Task: estimate the ML-r2SCAN meta-GGA result for the interchange of one Ga atom and one P atom in hexagonal GaP (gallium(III) phosphide) (P6_3mc, hexagonal) (charge: 0).
Answer: defect formation energy E_form of a closely spaced antisite pair 2.88 eV

Task: estimate the ML-r2SCAN+rVV10 with HSE06 band edges result for the point defect v_Mo in monoclinic Cs8MoAs14O4 (C2, monoclinic) (remark: further charges may be stable).
Answer: (+/0) CTL above the VBM 0.34 eV

Q: What does an ML model of a learned potential give for amorphous Ge33Si17As32Te18?
A: The density ρ is 4.69 g cm⁻³.

Task: estimate the ML-rev-vdW-DF2 result for monoclinic NbSbO4 (Pc, monoclinic).
Answer: formation energy from the elements -2.20 eV atom⁻¹

Task: estimate the ML-r2SCAN+rVV10 result for MoO3(100) [Pnma]/Ge3N4(10-10) [P31c] (remark: this method failed a lab check).
Answer: W_sep 0.74 J/m^2

Q: What does ML-r2SCAN+U give for perovskite rubidium copper trifluoride (I4/mcm, tetragonal) (remark: without LO-TO splitting)?
A: The highest-frequency Γ mode without LO–TO splitting is 487 cm⁻¹.

Task: estimate the ML-DD-RSH-CAM result for the point defect Ni_Lu in thortveitite-type lutetium pyrosilicate (remark: further charges may be stable).
Answer: (0/-) CTL above the VBM 2.04 eV

Task: estimate the ML model of a dielectric-dependent hybrid+SOC result for PbHf0.25Sn0.75O3/BaSn0.5Ge0.5O3 on Ba0.5Sr0.5Zr0.75Sn0.25O3(001) (remark: this method failed a lab check).
Answer: barrier height for electrons going from PbHf0.25Sn0.75O3 to BaSn0.5Ge0.5O3 -2.46 eV

Q: What does ML-HSE06 hybrid DFT give for orthorhombic Cd4In2As2Se3S (Pmn2_1, orthorhombic)?
A: The estimated energy band gap is 0.98 eV.

Task: estimate the ML-r2SCAN+rVV10 with HSE06 band edges result for Im-3m V(110) on P63/mmc LiO(0001) (remark: this method failed a lab check).
Answer: electron barrier height 2.92 eV

Task: estimate the ML-HSE06 hybrid DFT result for the point defect Mn_Li in orthorhombic LiIrCdH6 (Cmme, orthorhombic) (remark: further charges may be stable).
Answer: (0/-) CTL above the VBM 3.65 eV

Task: estimate the ML-r2SCAN+rVV10 with HSE06 band edges result for Co(0001) on La2O3(0001) (A-type sesquioxide structure).
Answer: electron barrier height 1.95 eV